Values estimated by a neural network for real and hypothetical materials (not simulated directly).

Formula, Space group, Functional, Remark, Result
rhombohedral Ag4PbNb3O12(01-15) surface, "R-3, no. 148", ML-r²SCAN, -, surface energy γ 0.73 J m-2
ZnCdSe (31.25% Zn)/CdMgSe (31.25% Cd) heterojunction on Zn0.5Cd0.5Se(001), -, ML-HSE06 + SOC, this method failed a lab check, band offset VBM(Zn0.3125Cd0.6875Se) − VBM(Cd0.3125Mg0.6875Se) 0.53 eV
Bi (01-12)/SrCaGe (100), -, ML-r2SCAN+rVV10, this method failed a lab check, work of interfacial separation 0.97 J m-2
rhombohedral Mg2PBr(0001) surface, "R-3m, no. 166", ML-r2SCAN+rVV10, -, ionisation energy 5.31 eV
Ag3Ti on amorphous SiO2, -, ML-r²SCAN, a learned potential made the glass; this method failed a lab check, effective work function 3.93 eV
monoclinic CuNb2Se6, "C2/m, no. 12", ML-HSE06, -, estimated energy band gap 0.00 eV
rhombohedral MgPd4Ga2Co, "R-3m, no. 166", ML-r²SCAN, -, elastic shear modulus 40.9 GPa
triclinic C6H12Cl6N8O2P6, "P-1, no. 2", ML-r2SCAN+rVV10, -, hole effective mass mh* 11.1 m_0
film of Pd (001) on brookite-structured TiO2 (001), -, ML-r2SCAN+rVV10 with HSE06 band edges, -, Schottky barrier Φn 1.03 eV
"Ge-Sb-Se-As glass (30 at.% Sb, 20 at.% Se and 8 at.% As, balance Ge)", -, ML-r2SCAN+rVV10, a learned potential made the glass, density (d) 5.40 g cm⁻³
hexagonal Nb2W3Re3N12, "P-62m, no. 189", "an ML model of the bands' velocities (r2SCAN, with PBEsol's spin-orbit correction)", -, r2SCAN plasma frequency 1.97 eV
Au3Ir on amorphous HfO2, -, ML-r²SCAN, a learned potential made the glass; this method failed a lab check, effective work function 4.85 eV